Machine-learning estimates for materials that may not exist (not first-principles results)

[ML-r2SCAN+rVV10] monolayer GaSe on VTe2: rigid work of separation = 0.25 J/m2
[ML-r2SCAN+rVV10] NaErS2 (R-3m, No. 166) (remark: without LO-TO splitting): highest phonon wavenumber at q = 0 (without LO–TO splitting) = 284 cm^-1
[ML-r²SCAN] (010) Na4WO5 surface (P21/c, No. 14): surface energy σ = 0.61 J/m2
[ML-HSE06 with spin–orbit coupling] In0.9375Ga0.0625P/InP on GaSb(001) (remark: this method failed a lab check): band offset VBM(first layer) − VBM(second layer) = 0.03 eV
[ML-r²SCAN] Sr8Mg36Al15In5Ru12 (P21/c, No. 14): predicted band-gap energy = 0.00 eV
[ML-r²SCAN] BaO–In2O3 glass (75 mol% BaO, 25 mol% In2O3) (remark: a learned potential made the glass): static dielectric constant ε_0 = 15.8
[ML-r²SCAN] a-SiO2/(Ga,Ti)O_x/a-HfO2 (Ga:Ti = 75:25 in the interlayer) (remark: a learned potential made the glass; this method failed a lab check; the HfO2 is largely crystalline): shift in threshold voltage = 0.108 V
[ML-r2SCAN+rVV10 with HSE06 band edges] cubic YZn (110)/cubic PbSe (100) (remark: this method failed a lab check): Schottky barrier to the conduction band = -0.18 eV
[ML-r2SCAN+rVV10] NiPtBi4 (P21/c), (011) surface: workfunction = 4.25 eV
[ML-r2SCAN+rVV10 with HSE06 band edges] tetragonal SnO2 (110) on orthorhombic Ta3N5 (001), coincidence cell 2: band offset VBM(film) − VBM(substrate) = -2.43 eV
[ML-r2SCAN+rVV10] amorphous SiAlBON (27 at.% Si, 5.7 at.% Al, 5.3 at.% B, 44.6 at.% O and 17.3 at.% N) (remark: a learned potential made the glass): formation energy per atom = -2.32 eV atom⁻¹
[ML-r2SCAN+rVV10] Rb6Ca2InAg3H3Cl23 (P21/c, No. 14): predicted band-gap energy = 1.12 eV
[ML-r2SCAN+rVV10 with HSE06 band edges] HfGeO4 (112) (scheelite type) covered by Bi (0001): Schottky barrier to the conduction band = 2.87 eV
[ML-PBEsol] (201) MgV4Pd5 surface (P4/m, No. 83): surface energy σ = 2.04 J/m2
[ML-r2SCAN+rVV10] KYO2 (R-3m) (remark: without LO-TO splitting): highest phonon wavenumber at q = 0 (without LO–TO splitting) = 491 cm^-1
[ML-r²SCAN] HfMo2 on top of InAlAs2 (001): energy per unit interface area = 0.44 J/m2
[ML-r2SCAN+rVV10 with HSE06 band edges] monolayer arsenene on Zn(10-10) (remark: this method failed a lab check): Schottky barrier to the conduction band = 0.74 eV
[ML-r²SCAN] TiO2–ZnO–SrO glass (78 mol% TiO2, 14 mol% ZnO, 8 mol% SrO) (remark: a learned potential made the glass): static dielectric constant ε_0 = 27.6
[ML-r²SCAN] VFe on top of CdS (10-10): energy per unit interface area = 1.14 J/m2
[ML-r²SCAN] Ti20Ge16Se64 glass (at.%) (remark: a learned potential made the glass): static dielectric constant ε_0 = 12.4
[ML-r2SCAN+rVV10] Ca3Ag2Zn2Sb4 (P-3m1): formation enthalpy = -0.67 eV atom⁻¹
[ML-r²SCAN] Lu3MoC2 (R-3m, No. 166): shear modulus μ = 58 GPa
[ML-r²SCAN] (102) Er2CdMo3 surface (P4/mmm, No. 123): workfunction = 3.57 eV
[ML-r2SCAN+rVV10] cubic Mg2Sn (111)/hexagonal WC (10-10) junction (remark: this method failed a lab check): work of separation W_sep = 1.77 J/m2
[ML-r²SCAN] La3Ni/a-Al2O3 interface (remark: a learned potential made the glass; this method failed a lab check): effective workfunction Φ_eff = 3.39 eV
[ML-HSE06] SrBi2Nb2O9 (strontium bismuth niobium oxide) (Cmc21, No. 36), W_Nb center (remark: further charges may be stable): (+/0) defect level above the top of the valence band = 3.19 eV
[ML-r2SCAN+rVV10] C7H3N4Br (P21): formation enthalpy = 0.18 eV atom⁻¹
[ML-r2SCAN0] Rb3Ba2Cr2O8(SbO4) (P21, No. 4): formation enthalpy = -2.30 eV atom⁻¹
[ML-r2SCAN with hybrid band edges] amorphous Ge2N2O9 on SiGe3 (remark: a learned potential made the glass; this method failed a lab check): electron barrier height = 1.84 eV
[ML-HSEsol] PbSn3Te4 (Pm-3m, No. 221): formation enthalpy = -0.34 eV atom⁻¹
[ML-r2SCAN+rVV10] C4H12Se4O6 (C2/c, No. 15): formation enthalpy = -0.47 eV atom⁻¹
[ML-r2SCAN+rVV10, quasi-harmonic to first order] Sr2PbPtO6 (Pc, No. 7): average linear CTE at room temperature (r2SCAN) = 8.1 10⁻⁶/K